Surrogate-model predictions

compound & theory & remark & separation work [J/m²] \\
\hline
Pnna SnWO4(010) on Pnnm FeP2(010) & ML-r2SCAN+rVV10 & - & 0.81 \\
I4/mcm TiSb2(101) on R-3m Ti5Al2C3(0001) & ML-r2SCAN+rVV10 & - & 3.36 \\
In₂Si₂O₇(110) with a PdSb₂(110) overlayer & ML-r2SCAN+rVV10 & this method failed a lab check: work of separation & 0.86 \\
Ag(111) with a LaMg₃(111) overlayer & ML-r2SCAN+rVV10 & - & 1.87 \\